Machine-learning estimates, not calculations

According to ML-predicted r²SCAN+rVV10, rhombohedral perovskite LaCuO₃(01-12)/cubic TiC(100) has a work of separation (WoS) of 3.1 J m-2.
At the ML-predicted r²SCAN+rVV10 level, P-6m2 MoC(10-10) on Pnma PdSi(111) shows a work of separation (WoS) of 3.25 J m-2.
At the ML-predicted r²SCAN+rVV10 level, L12 Ni₃Si(100)/α-Al(100) shows a work of separation (WoS) of 4.94 J m-2.
At the ML-predicted r²SCAN+rVV10 level, tetragonal MoO₂(101)/cubic Sc₃InN(110) shows a work of separation (WoS) of 3.32 J m-2.
At the ML-predicted r²SCAN+rVV10 level, I4/mmm TaNi2(112) on P21212 Pd7Se4(010) shows a work of separation (WoS) of 4.18 J m-2.
At the ML-predicted r²SCAN+rVV10 level, cubic HfRu(100)/trigonal Hf₂N₂S(01-11) (remark: this method failed a lab check: work of separation) shows a work of separation (WoS) of 2.43 J m-2.
According to ML-predicted r²SCAN+rVV10, hexagonal Pt₂Si₃(10-10)/orthorhombic CuTe(001) has a work of separation (WoS) of 0.49 J m-2.
According to ML-predicted r²SCAN+rVV10, cubic Ag₂O(110)/orthorhombic Sc₂Te₃(001) has a work of separation (WoS) of 1.53 J m-2.
According to ML-predicted r²SCAN+rVV10, body-centered cubic Nb(100)/ε-Cu₁₅Si₄(110) has a work of separation (WoS) of 3.94 J m-2.
At the ML-predicted r²SCAN+rVV10 level, hexagonal WC(11-20)/cubic FeCo(110) shows a work of separation (WoS) of 4.36 J m-2.
At the ML-predicted r²SCAN+rVV10 level, cubic Mo₃Ge(111)/hexagonal Zn(0001) shows a work of separation (WoS) of 3.26 J m-2.
At the ML-predicted r²SCAN+rVV10 level, P63/mmc InSe(0001) on F-43m ZnSe(111)A shows a work of separation (WoS) of 0.34 J m-2.
According to ML-predicted r²SCAN+rVV10, cubic TbHg(111)/tetragonal SnO(001) (remark: this method failed a lab check: work of separation) has a work of separation (WoS) of 1.27 J m-2.
According to ML-predicted r²SCAN+rVV10, cubic YMg(110)/orthorhombic VB(010) has a work of separation (WoS) of 3.21 J m-2.
At the ML-predicted r²SCAN+rVV10 level, delafossite PtCoO₂(0001)/face-centered cubic Ag(100) shows a work of separation (WoS) of 3.69 J m-2.
At the ML-predicted r²SCAN+rVV10 level, Fm-3m ZrC(100) on Pm-3m YbHg(100) shows a work of separation (WoS) of 2.01 J m-2.
At the ML-predicted r²SCAN+rVV10 level, body-centered cubic K(110)/α-Th(111) shows a work of separation (WoS) of 0.57 J m-2.
At the ML-predicted r²SCAN+rVV10 level, α-Al(111)/trigonal MgCl₂(0001) (remark: this method failed a lab check: work of separation) shows a work of separation (WoS) of 0.21 J m-2.
According to ML-predicted r²SCAN+rVV10, Pnnm In4Se3(010) on Fm-3m KCl(100) has a work of separation (WoS) of 0.14 J m-2.
According to ML-predicted r²SCAN+rVV10, trigonal La₂O₂S(01-11)/orthorhombic AlInN₂(100) [wurtzite (11-20)] has a work of separation (WoS) of 1.54 J m-2.
According to ML-predicted r²SCAN+rVV10, AlB2-type YbSi₂(10-11)/orthorhombic perovskite KNbO₃(010) (remark: this method failed a lab check: work of separation) has a work of separation (WoS) of 1.42 J m-2.
At the ML-predicted r²SCAN+rVV10 level, Im-3m Li(100) on P4/nmm TaMoN(001) shows a work of separation (WoS) of 1.5 J m-2.
According to ML-predicted r²SCAN+rVV10, tetragonal CuAu(001)/rhombohedral AgScO₂(01-12) (remark: this method failed a lab check: work of separation) has a work of separation (WoS) of 1.73 J m-2.
According to ML-predicted r²SCAN+rVV10, L21 Co₂MnGe(100)/palmierite-type Ba₃V₂O₈(01-12) (remark: this method failed a lab check: work of separation) has a work of separation (WoS) of 1.17 J m-2.
At the ML-predicted r²SCAN+rVV10 level, CuPd(110) on TiAl-ended Ti3AlN(001) (antiperovskite structure) (remark: this method has passed no lab check, and failed one on pairs that react) shows an interfacial cleavage energy of 3.81 J m-2.
According to ML-predicted r²SCAN+rVV10, Fm-3m Ba2MgWO6(100) on I41/a BaMoO4(001) has a work of separation (WoS) of 1.09 J m-2.
According to ML-predicted r²SCAN+rVV10, tetragonal Nb₅Se₄(110)/tetragonal SrMoO₄(101) (remark: this method failed a lab check: work of separation) has a work of separation (WoS) of 0.66 J m-2.
At the ML-predicted r²SCAN+rVV10 level, antifluorite Ir₂P(100)/rhombohedral Ba₃Nb₂O₈(01-12) (remark: this method failed a lab check: work of separation) shows a work of separation (WoS) of 0.96 J m-2.
At the ML-predicted r²SCAN+rVV10 level, rutile-type IrO₂(100)/trigonal BaMg₂As₂(0001) (remark: this method failed a lab check: work of separation) shows a work of separation (WoS) of 1.83 J m-2.
At the ML-predicted r²SCAN+rVV10 level, tetragonal InGaAs₂(001) [zincblende (100)]/rhombohedral NaInSe₂(10-14) shows a work of separation (WoS) of 0.7 J m-2.
At the ML-predicted r²SCAN+rVV10 level, hexagonal LaGa₂(10-11)/tetragonal GeO₂(100) (remark: this method failed a lab check: work of separation) shows a work of separation (WoS) of 1.52 J m-2.
According to ML-predicted r²SCAN+rVV10, rhombohedral KDyS₂(0001)/rhombohedral CdCN₂(01-12) has a work of separation (WoS) of 0.26 J m-2.